{"compound": "Ho2O2Se(0001) (P-3m1)/Ca4As2O(001) (I4/mmm) junction", "method": "ML-r²SCAN+rVV10", "remark": "this method failed a lab check", "work per unit area to separate the interface into two free surfaces [J/m²]": 0.8}
{"compound": "TlSeF5", "space_group": "No. 9", "method": "ML-HSE06", "high-frequency dielectric constant": 2.6}
{"compound": "AgSnO(AsO4)", "space_group": "C2/c", "method": "ML-HSE06", "high-frequency dielectric constant": 3.6}
{"compound": "(10-16) Ta2Be3Al surface", "space_group": "No. 194", "method": "an ML model of the study of adsorption in HSE06 (starting from r²SCAN's structures)", "E_ads of CO (HSE06) [eV]": -2.6}